Approximate values from a learned model for materials that may not exist.

ML-r²SCAN shifted to the HSE06 gap predicts that CsLiPuS3 (space group Cmcm, no. 63) has an optical anisotropy Δn (589 nm) of 0.74.
ML-r²SCAN+U shifted to the HSE06 gap predicts that Ba3Zn9CdNi3O16 (space group P1) has an optical anisotropy Δn (589 nm) of 0.033.
ML-r²SCAN shifted to the HSE06 gap gives BiCa2VO6 (space group Cmcm, no. 63) an optical anisotropy Δn (589 nm) of 0.100.
ML-r²SCAN shifted to the HSE06 gap gives FrRbF4 (space group C2/c, no. 15) an optical anisotropy Δn (589 nm) of 0.42.
ML-r²SCAN shifted to the HSE06 gap gives Cs2TcH9 (space group P-62m) an optical anisotropy Δn (589 nm) of 0.0075.
ML-r²SCAN shifted to the HSE06 gap gives BiAlGa2O6 (space group C2/c, no. 15) an optical anisotropy Δn (589 nm) of 0.094.
ML-r²SCAN shifted to the HSE06 gap gives YHfF7 (space group P21) an optical anisotropy Δn (589 nm) of 0.0140.
ML-r²SCAN shifted to the HSE06 gap gives Cs2IClF8 (space group I4/mcm) an optical anisotropy Δn (589 nm) of 0.148.
ML-r²SCAN+rVV10 shifted to the HSE06 gap predicts that MnSb2F8 (space group C2/m, no. 12) has an optical anisotropy Δn (589 nm) of 0.085.
ML-r²SCAN+U shifted to the HSE06 gap gives Pb2Mn3(HTaO4)2(TaO4)2 (space group P2_1/c, no. 14) an optical anisotropy Δn (589 nm) of 0.046.
ML-r²SCAN shifted to the HSE06 gap predicts that BMg2VO6 (space group Pnma, no. 62) has an optical anisotropy Δn (589 nm) of 0.091.
ML-r²SCAN shifted to the HSE06 gap gives FrSrF3 (space group R3c, no. 161) an optical anisotropy Δn (589 nm) of 0.0023.
ML-r²SCAN+rVV10 shifted to the HSE06 gap gives C14H12I2N2Pb (space group C2/c, no. 15) an optical anisotropy Δn (589 nm) of 0.33.
ML-r²SCAN+rVV10 shifted to the HSE06 gap gives Si10H12I2Ru2 (space group P-1) an optical anisotropy Δn (589 nm) of 0.33.
ML-r²SCAN+rVV10 shifted to the HSE06 gap gives KRb2Ag3O3 (space group P4/mmm, no. 123) an optical anisotropy Δn (589 nm) of 0.123.
ML-r²SCAN shifted to the HSE06 gap predicts that PrPaN2Te (space group I4mm) has an optical anisotropy Δn (589 nm) of 0.40.
ML-r²SCAN+U shifted to the HSE06 gap predicts that Cu2FeAlO4 (space group R-3m, no. 166) has an optical anisotropy Δn (589 nm) of 0.61.
ML-r²SCAN shifted to the HSE06 gap gives gadolinium oxycyanamide (space group P-3m1, no. 164) an optical anisotropy Δn (589 nm) of 0.32.
ML-r²SCAN+rVV10 shifted to the HSE06 gap gives samarium oxide iodide (space group R-3m, no. 166) an optical anisotropy Δn (589 nm) of 0.043.
ML-r²SCAN+rVV10 shifted to the HSE06 gap gives RbY2BAt2Br8 (space group Pmn2_1, no. 31) an optical anisotropy Δn (589 nm) of 0.088.
ML-r²SCAN+rVV10 shifted to the HSE06 gap gives AlHSeS (space group P2_1, no. 4) an optical anisotropy Δn (589 nm) of 0.086.
ML-r²SCAN shifted to the HSE06 gap gives Na6Sr3I4Cl8 (space group P-1, no. 2) an optical anisotropy Δn (589 nm) of 0.0185.
ML-r²SCAN shifted to the HSE06 gap gives Sb2O3(SeO3)2 (space group P2_1/c, no. 14) an optical anisotropy Δn (589 nm) of 0.082.
ML-r²SCAN shifted to the HSE06 gap gives Na2ZnP4O12 (space group Cc, no. 9) an optical anisotropy Δn (589 nm) of 0.0161.
ML-r²SCAN+rVV10 shifted to the HSE06 gap gives titanyl nitrate (space group P2_1/c, no. 14) an optical anisotropy Δn (589 nm) of 0.131.
ML-r²SCAN shifted to the HSE06 gap gives Rb2Zn3F8 (space group C2/m) an optical anisotropy Δn (589 nm) of 0.0082.
ML-r²SCAN shifted to the HSE06 gap gives NaH2PO4 (space group P21) an optical anisotropy Δn (589 nm) of 0.041.
ML-r²SCAN shifted to the HSE06 gap predicts that niobia (space group Cm, no. 8) has an optical anisotropy Δn (589 nm) of 0.121.
ML-r²SCAN+rVV10 shifted to the HSE06 gap gives KBe2Br5 (space group C2, no. 5) an optical anisotropy Δn (589 nm) of 0.0239.
ML-r²SCAN shifted to the HSE06 gap predicts that Sr2YTcO6 (space group P2_1/c, no. 14) has an optical anisotropy Δn (589 nm) of 0.59.
ML-r²SCAN+rVV10 shifted to the HSE06 gap predicts that Sr9Li2Ti4Sn6H8O29 (space group Pbca) has an optical anisotropy Δn (589 nm) of 0.044.
ML-r²SCAN+rVV10 shifted to the HSE06 gap predicts that KHCl (space group C2/c, no. 15) has an optical anisotropy Δn (589 nm) of 0.027.